Learned estimates of DFT results for known or invented materials (not simulated directly):

ML-r2SCAN meta-GGA predicts that the a-SiO$_2$/a-HfO$_2$ interface with Be–W oxide interlayer (cation ratio 75:25) (remark: a learned potential made the glass; this method failed a lab check; the HfO2 is largely crystalline) has a ΔV$_T$ of 0.095 V. ML-HSE06 hybrid DFT predicts that a (201) slab of orthorhombic C$_5$H$_3$BrO$_2$ in Pna2$_1$, orthorhombic (from the bulk band edges) has a valence band maximum below the vacuum level of 6.60 eV. ML-r2SCAN+rVV10 gives orthorhombic SnRu$_2$Te in Pmn2$_1$, orthorhombic an E$_{form}$ of -0.03 eV per atom. ML-r2SCAN meta-GGA gives tetragonal Ag$_2$LaF$_8$ in I422, tetragonal a bare plasma frequency ω$_{pl}$ of 0.78 eV. ML-HSE06 with spin–orbit coupling gives the In$_{0.125}$Al$_{0.5}$Ga$_{0.375}$As–Al$_{0.8125}$Ga$_{0.1875}$As$_{0.625}$P$_{0.375}$ heterointerface, strained to GaAs (001) (remark: this method failed a lab check) a conduction band offset E$_c$(Al$_{0.8125}$Ga$_{0.1875}$As$_{0.625}$P$_{0.375}$) − E$_c$(In$_{0.125}$Al$_{0.5}$Ga$_{0.375}$As) of -0.29 eV. an ML model of a dielectric-dependent hybrid with spin–orbit coupling predicts that LaAl0.5Sc0.5O3/PbZr0.25Ti0.75O3 on K0.5Ag0.5NbO3(001) (remark: this method failed a lab check) has a conduction band offset E$_c$(PbZr$_{0.25}$Ti$_{0.75}$O$_3$) − E$_c$(LaAl$_{0.5}$Sc$_{0.5}$O$_3$) of -2.85 eV. ML-HSE06 hybrid DFT predicts that the (010) surface of Ca12YAs6S3ClO in P21/m (from the bulk band edges) has a valence band maximum below the vacuum level of 3.64 eV. ML-DFT (PBEsol) gives a (111) slab of tetragonal FePd$_9$Sb$_2$ in P4/mmm, tetragonal a surface energy σ of 1.60 J m⁻². ML-r2SCAN meta-GGA gives a (111) slab of orthorhombic BiZnKF$_6$ in Cmcm, orthorhombic a surface energy σ of 0.37 J m⁻². ML-r2SCAN+rVV10 gives CsRbCdCl4 in I4mm an electron effective mass m* of 0.50 m₀. ML-HSE06, on the structure from r2SCAN gives trigonal Bi$_4$Lu$_3$Gd$_3$Ca$_5$O$_{20}$ in P-3, trigonal an electronic part of the relative permittivity (ε$_{el}$) of 4.14. ML-HSE06 with spin–orbit coupling gives the Al$_{0.5}$In$_{0.5}$As–In$_{0.3125}$Al$_{0.375}$Ga$_{0.3125}$As$_{0.3125}$Sb$_{0.6875}$ heterointerface, strained to InP (001) (remark: this method failed a lab check) a valence band offset E$_v$(In$_{0.5}$Al$_{0.5}$As) − E$_v$(In$_{0.3125}$Al$_{0.375}$Ga$_{0.3125}$As$_{0.3125}$Sb$_{0.6875}$) of -0.85 eV. ML-r2SCAN meta-GGA gives Ca6Ti3Nb5N14 in R-3m an estimated energy band gap of 0.00 eV. ML-r2SCAN+rVV10 gives 61Ga$_2$O$_3$-8.5In$_2$O$_3$-15.3ZnO-15.3SiO$_2$ glass (mol%) (remark: a learned potential made the glass) a gravimetric density of 5.13 g/cc. ML-r2SCAN+rVV10 predicts that 58SnO$_2$-18.3Ga$_2$O$_3$-23.7GeO$_2$ glass (mol%) (remark: a learned potential made the glass) has a gravimetric density of 5.82 g/cc. ML-r2SCAN meta-GGA predicts that tetragonal Al$_9$Zn$_3$O$_{16}$ in P-4m2, tetragonal has a shear modulus G of 101 GPa. ML-r2SCAN+rVV10 with HSE06 band edges gives monolayer GaTe on In(101) (remark: this method failed a lab check) a Φ$_{Bn}$ of 0.41 eV. ML-r2SCAN+rVV10 with HSE06 band edges predicts that the cubic Al(110)/orthorhombic Sb$_2$Se$_3$(100) contact (remark: this method failed a lab check) has a Φ$_{Bn}$ of 0.31 eV. ML-HSE06 hybrid DFT predicts that tetragonal PbZrMnO$_6$ in P4$_2$nm, tetragonal has an electronic part of the relative permittivity (ε$_{el}$) of 5.75. ML-r2SCAN+U gives monoclinic Mn$_2$ZrAs$_4$O$_{14}$ in C2/c, monoclinic (remark: without LO-TO splitting) a highest-frequency Γ mode without LO–TO splitting of 969 1/cm. ML-r2SCAN+rVV10 predicts that Si$_{18}$B$_{68}$C$_6$H$_8$ glass (density 2.501 g/cm³) (remark: a learned potential made the glass) has a ΔE$_{form}$ of 0.26 eV per atom. ML-HSEsol predicts that rhombohedral ZnLiPO$_4$ in R3, rhombohedral has an estimated energy band gap of 6.31 eV. ML-r2SCAN meta-GGA predicts that B and Ni on each other's sites in Zr3Ni13B2 in P6/mmm (charge: 0) has an antisite pair formation energy (nearby sites) of 1.95 eV. ML-r2SCAN+rVV10 gives the interface between Ru(0001) and V-terminated V$_3$Si(111) (remark: this method failed a lab check) a reversible work per unit area to separate the interface into two free surfaces of 4.93 J m⁻². ML-HSE06 hybrid DFT predicts that Rb8Ga2Ge6Te4Se9 in P2/m has an estimated energy band gap of 1.79 eV. ML-r2SCAN+rVV10 gives monoclinic Cs$_5$H$_2$F$_3$ in C2/m, monoclinic an E$_{form}$ of -1.86 eV per atom. ML-r2SCAN meta-GGA predicts that orthorhombic RhFeMnGe in Cmce, orthorhombic has an E$_{form}$ of -0.28 eV per atom. ML-r2SCAN with HSE06's shift predicts that 32.5In$_2$O$_3$-59.6TeO$_2$-7.9GeO$_2$ glass (mol%) (remark: a learned potential made the glass; this method failed a lab check) has an estimated optical band gap E$_g$ from the Tauc plot of 3.41 eV. ML-r2SCAN+rVV10 predicts that hexagonal CdSHCl in P6$_3$mc, hexagonal has an electron effective mass m* of 0.33 m₀. ML-HSE06 hybrid DFT predicts that Si$_{0.83}$Mg$_{0.1}$La$_{0.07}$O$_{1.012}$N$_{0.569}$ glass (remark: a learned potential made the glass) has an estimated bandgap with tail states of 4.45 eV. ML-r2SCAN+rVV10 gives amorphous Na74Al26 oxynitride with 16% N (remark: a learned potential made the glass) an elastic modulus of 56 GPa. ML-r2SCAN+rVV10 with HSE06 band edges predicts that Pt(111) on YOF(0001) (rhombohedral oxyfluoride structure) has a Φ$_{Bn}$ of 4.34 eV.